crystal & symmetry & case & theory & remark & result \\
\hline
a-SiO$_2$/a-HfO$_2$ interface with Sn–In oxide interlayer (cation ratio 50:50) & - & - & ML-DFT (r2SCAN) & a learned potential made the glass; this method failed a lab check; the HfO2 is largely crystalline & V$_{th}$ shift -0.082 V \\
monoclinic Sm$_2$MoO$_6$ & - & (1 1 $\bar{1}$) surface & ML-DFT (r2SCAN) & 4f levels left out & IP 6.35 eV \\
La$_2$Ir$_2$Si & C2/c & - & ML-DFT (r2SCAN) & - & rigidity modulus 30.3 GPa \\
Ce(111) on VC(110) (rock salt structure) & - & - & ML-r2SCAN+rVV10 & this method failed a lab check & work of separation W$_{sep}$ 4.49 J m⁻² \\
GaAs & F$\bar{4}$3m & Ga on the As site (Ga$_\text{As}$) & ML-DFT (r2SCAN) & further charges may be stable & ε(0/-) − E$_v$ 0.39 eV \\
Cs2Rb2O & Pbam & (111) surface & ML-r2SCAN+rVV10 & - & surface energy σ 0.10 J m⁻² \\
R-3 CaMgC2O6(10-14) on F-43m GaAs(110), fit 2 & - & - & ML-r2SCAN+rVV10 with HSE06 band edges & - & valence band offset ΔE$_v$ (positive if lower in the substrate) -3.79 eV \\
CaAu$_2$O$_4$ & I4$_1$/a & La incorporated on the Ca sublattice (La$_\text{Ca}$) & ML-DD-RSH-CAM & further charges may be stable & ε(+/0) − E$_v$ 3.53 eV \\
LiScTi$_2$O$_6$ & R3 & interstitial Ti diffusion, ion charge: 2, path: the easiest & ML-r2SCAN on a learned potential's paths & - & migration barrier 1.99 eV \\
Nd$_2$Zn$_{15}$Ge$_2$ & R$\bar{3}$m & Nd–Zn antisite pair, charge: 0 & ML-DFT (r2SCAN) & - & formation energy of a close antisite pair 2.82 eV \\
Y$_5$Lu$_5$Bi$_8$Se$_2$ & I4/m & - & ML-r2SCAN+rVV10 & - & formation energy per atom -1.17 eV atom⁻¹ \\
amorphous Ga50B46Ca4 oxide & - & - & ML-r2SCAN+rVV10 & a learned potential made the glass & ρ 3.70 g/cm³ \\
Ba$_3$SrAl$_8$ & R3m & - & ML-DFT (r2SCAN) & - & predicted E$_g$ 0.00 eV \\
strontium hafnate–barium stannate heterointerface, pseudomorphic on SrTiO$_3$(001) & - & - & an ML model of a dielectric-dependent hybrid+SOC & this method failed a lab check & valence band offset ΔE$_v$ (positive if lower in the second layer) 0.27 eV \\
melt-quenched amorphous Zr$_{17.6}$Y$_{7.3}$Te$_{4.8}$Si$_{4.8}$O$_{65.5}$ & - & - & ML-r2SCAN with HSE06's shift & a learned potential made the glass; this method failed a lab check & predicted E$_{Tauc}$ 4.50 eV \\
melt-quenched amorphous Si$_{26.3}$Na$_{7.1}$Al$_{4.1}$O$_{62.4}$ & - & - & ML-DFT (r2SCAN) & a learned potential made the glass & static dielectric constant 4.98 \\
C$_{17}$H$_{14}$N$_2$O$_4$ & P$\bar{4}$ & O vacancy defect (Vac$_\text{O}$) & ML-DD-RSH-CAM & further charges may be stable & ε(0/-) − E$_v$ 4.23 eV \\
amorphous In48Zn30Sr22 oxide & - & - & ML-r2SCAN+rVV10 & a learned potential made the glass & ρ 5.97 g/cm³ \\
ZnTeSO5 & Cc & - & ML-r2SCAN+rVV10 & - & formation energy per atom -1.34 eV atom⁻¹ \\
HfAl3 on Si(111), with segregated Er & - & - & ML-r2SCAN with HSE06 band edges & this method failed a lab check; 4f levels left out & electron injection barrier 0.33 eV \\
InGa$_5$Al & P4/mmm & (0 0 1) surface & an ML model of the study of adsorption in HSE06 (starting from r2SCAN's structures) & - & HSE06 adsorption energy of Cl -0.54 eV \\
CaNb$_3$O$_8$ & Cmm2 & neutral O vacancy defect (Vac$_\text{O}$), O-rich & ML-DFT (r2SCAN) & - & defect formation enthalpy ΔH$_f$ 5.55 eV \\
WMoSe$_3$S & P3m1 & - & ML-r2SCAN+rVV10 & - & rigidity modulus 38.4 GPa \\
Sc$_3$CoCu$_2$ & Cmmm & - & ML-DFT (r2SCAN) & - & formation energy per atom -0.25 eV atom⁻¹ \\